Machine-learning estimates, not calculations

ML-predicted r2SCAN+rVV10 run on Ta2Ni(110)/KSnAs(10-10) interface (remark: this method failed a lab check: work of separation) finished: work of interfacial separation = 2.5 J/m^2
ML-predicted r2SCAN+rVV10 run on YRh2(100)/Nb3Si(100) interface finished: work of interfacial separation = 4 J/m^2